Surrogate-model predictions for real and hypothetical materials:

According to an ML model of the study of a defect (r2SCAN, against HSE06's band edges), N_O in ThHfO4 in P2/c (remark: further charges may be stable) has a mid-gap defect formation energy in the most favourable chemical-potential limit of 1.0 eV.
According to ML-r2SCAN with HSE06 band edges, Zr_Ba in BaZrO3 in I4/mcm (defect formation energy minimized over growth conditions) (remark: further charges may be stable) has a defect formation energy at mid-gap of -1.0 eV.
At the ML-r2SCAN with HSE06 band edges level, H_i in Ca2SiO4 in P21/c (defect formation energy minimized over growth conditions) (remark: further charges may be stable) shows a defect formation energy at mid-gap of 1.4 eV.
According to ML-r2SCAN+rVV10 with HSE06 band edges, Cr_Hg in HgCd2Se3 in Cmc21 (defect formation energy minimized over growth conditions) (remark: further charges may be stable) has a defect formation energy at mid-gap of 1.0 eV.
At the ML-r2SCAN+rVV10 with HSE06 band edges level, O_Ge in BeIn2GeAs4 in I-42m (defect formation energy minimized over growth conditions) (remark: further charges may be stable) shows a defect formation energy at mid-gap of 3.9 eV.
According to an ML model of the study of a defect (r2SCAN+rVV10, against HSE06's band edges), F on Se's site in ZnInAsSe in R3m (remark: further charges may be stable) has a mid-gap defect formation energy in the most favourable chemical-potential limit of 1.1 eV.
According to ML-r2SCAN+rVV10 with HSE06 band edges, Hf on S's site in Ca2HfS4 in Cmmm (in the growth that favours it most) (remark: further charges may be stable) has a defect formation energy at mid-gap of 1.8 eV.
At the ML-r2SCAN+rVV10 with HSE06 band edges level, Ge_Te in GeTe in R3m (defect formation energy minimized over growth conditions) (remark: further charges may be stable) shows a defect formation energy at mid-gap of 0.8 eV.
According to an ML model of the study of a defect (r2SCAN, against HSE06's band edges, with one trapped carrier's self-interaction removed), interstitial H in SiO2 in C2/c (remark: further charges may be stable) has a mid-gap defect formation energy in the most favourable chemical-potential limit of 2.0 eV.
At the ML-r2SCAN+rVV10 with HSE06 band edges level, Cr_Bi in Bi2Te3 in R-3m (defect formation energy minimized over growth conditions) (remark: further charges may be stable) shows a defect formation energy at mid-gap of 0.3 eV.
According to ML-r2SCAN with HSE06 band edges, Se vacancy in IrP3Se9 in P-1 (in the growth that favours it most) (remark: further charges may be stable) has a defect formation energy at mid-gap of 0.7 eV.
According to ML-r2SCAN with HSE06 band edges, interstitial B in Zr3GeO8 in I-42m (in the growth that favours it most) (remark: further charges may be stable) has a defect formation energy at mid-gap of 2.3 eV.
According to ML-r2SCAN with HSE06 band edges, V_Nb in YNbO4 in I41/amd (defect formation energy minimized over growth conditions) (remark: further charges may be stable) has a defect formation energy at mid-gap of 5.6 eV.
According to ML-r2SCAN with HSE06 band edges, Ta on As's site in Zn7As10 in Fdd2 (in the growth that favours it most) (remark: further charges may be stable) has a defect formation energy at mid-gap of 3.9 eV.
According to ML-r2SCAN+rVV10 with HSE06 band edges, Al_Ge in GeO in Pca21 (defect formation energy minimized over growth conditions) (remark: further charges may be stable) has a defect formation energy at mid-gap of 2.6 eV.
According to ML-r2SCAN with HSE06 band edges, Zn_Sb in Mg2ZnSb2 in P3m1 (defect formation energy minimized over growth conditions) (remark: further charges may be stable) has a defect formation energy at mid-gap of 1.6 eV.
According to an ML model of the study of a defect (r2SCAN, against HSE06's band edges), H_i in NaAlSe2 in I4/mcm (remark: further charges may be stable) has a mid-gap defect formation energy in the most favourable chemical-potential limit of 2.0 eV.
At the ML-r2SCAN+rVV10 with HSE06 band edges level, Os on Mo's site in CoMo2POs2S9 in P-6m2 (in the growth that favours it most) (remark: further charges may be stable) shows a defect formation energy at mid-gap of 0.7 eV.
According to ML-r2SCAN with HSE06 band edges, K_Ba in palmierite-type Ba3(PO4)2 (defect formation energy minimized over growth conditions) (remark: further charges may be stable) has a defect formation energy at mid-gap of -1.5 eV.
According to an ML model of the study of a defect (r2SCAN, against HSE06's band edges, with one trapped carrier's self-interaction removed), Mg_i in TiSn3O8 in Immm (remark: further charges may be stable) has a mid-gap defect formation energy in the most favourable chemical-potential limit of 0.2 eV.
At the ML model of the study of a defect (r2SCAN+rVV10, against HSE06's band edges) level, interstitial Ni in Cd3ZnTe4 in Pmn21 (remark: further charges may be stable) shows a mid-gap defect formation energy in the most favourable chemical-potential limit of 1.7 eV.
According to ML-r2SCAN with HSE06 band edges, Sr_Y in Ca6Y2Al4O15 in C2 (defect formation energy minimized over growth conditions) (remark: further charges may be stable) has a defect formation energy at mid-gap of 0.2 eV.
According to ML-r2SCAN+rVV10 with HSE06 band edges, Zr_Si in BaAg2SiSe4 in I222 (defect formation energy minimized over growth conditions) (remark: further charges may be stable) has a defect formation energy at mid-gap of 0.8 eV.
At the ML model of the study of a defect (r2SCAN+rVV10, against HSE06's band edges) level, H_i in Ga4Ag4Sn3S8O in I-42d (remark: further charges may be stable) shows a mid-gap defect formation energy in the most favourable chemical-potential limit of 1.2 eV.
According to ML-r2SCAN with HSE06 band edges, Sb_Si in SiC in F-43m (defect formation energy minimized over growth conditions) (remark: further charges may be stable) has a defect formation energy at mid-gap of 2.3 eV.
According to ML-r2SCAN with HSE06 band edges, V_O in Lu2Ge4O11 in C2/c (defect formation energy minimized over growth conditions) (remark: further charges may be stable) has a defect formation energy at mid-gap of 0.5 eV.
According to ML-r2SCAN+rVV10 with HSE06 band edges, Ag_Ge in Zn5Ag10Ge5Te12Se8 in C2/m (defect formation energy minimized over growth conditions) (remark: further charges may be stable) has a defect formation energy at mid-gap of 1.2 eV.
According to ML-r2SCAN+rVV10 with HSE06 band edges, Y_Cd in CdAl2Te4 in I-4 (defect formation energy minimized over growth conditions) (remark: further charges may be stable) has a defect formation energy at mid-gap of 1.4 eV.
At the ML-r2SCAN with HSE06 band edges level, La on Sc's site in LaScO3 in P63cm (in the growth that favours it most) (remark: further charges may be stable) shows a defect formation energy at mid-gap of 0.9 eV.
According to ML-r2SCAN+rVV10 with HSE06 band edges, Er_i in Er2ZnSe4 in Fd-3m (defect formation energy minimized over growth conditions) (remark: further charges may be stable) has a defect formation energy at mid-gap of -0.4 eV.
According to ML-r2SCAN+rVV10 with HSE06 band edges, As_S in AuGaS2 in P3m1 (defect formation energy minimized over growth conditions) (remark: further charges may be stable) has a defect formation energy at mid-gap of 0.8 eV.
At the ML model of the study of a defect (r2SCAN, against HSE06's band edges) level, H_i in In3GaO6 in Ia-3 (remark: further charges may be stable) shows a mid-gap defect formation energy in the most favourable chemical-potential limit of -0.4 eV.